Approximate values: calculated results with some random noise added.

For reference, the approximate r2SCAN ΔE_seg (In0.5Al0.5As bulk → interface) for Ga in place of Al or In at the interface of In0.5Al0.5As on InP(001) (0.72×10¹⁴ per cm²) is -0.2 eV.
With approximate r2SCAN, the free energy of grain boundary segregation for Rh alloyed with N (T = 650 K) is about -0.99 eV.
Here the barrier to long-range migration in three dimensions for vacancy-mediated Pt diffusion on the Zr sublattice in ZrN (zirconium mononitride) (Fm-3m, cubic, rock-salt) is given by approximate r2SCAN as about 3.42 eV.
The approximate HSE06+SOC data give the valence band offset ΔE_v (positive if lower in the second layer) for the junction between GaP and Al0.125Ga0.875As0.5P0.5 (substrate: GaP(001)) as about -0.16 eV.
For reference, the approximate HSE06+SOC dopant segregation energy referenced to the bulk for the P-doped a-Co0.50Si0.50/Si contact (sample 1, dopant on Si site 1 in plane 5, with 4 Si neighbors) is -0.89 eV.
The table lists the approximate HSE06 pairing energy for n-type limit, E_F = E_c (energy released on pairing) for As on Si's site next to F on C's site in 4H-SiC (P63mc) as about 2.7 eV.
The migration barrier E_m in the [0 0 1] direction for interstitial H (H_i) diffusion in Ru (ruthenium metal), according to approximate r2SCAN, is 0.6 eV.
The approximate PBE0 number for the pairing energy for (B_Mg–V_O)³⁺ formed from B_Mg⁺ + V_O²⁺ (energy released on pairing) of a pair made of a B-on-Mg substitution and the O vacancy (BMg–VO) in MgO (magnesia) (remark: B_Mg–v_O can rearrange into a lower defect) is about 0.46 eV.
For P substituting for As at the In0.5Al0.5As/In0.5Ga0.5As(001) heterointerface (1.44×10¹⁴ cm⁻²), the shift in band alignment of In0.5Al0.5As with respect to In0.5Ga0.5As at the approximate HSE06 level of theory is 0.01 eV.
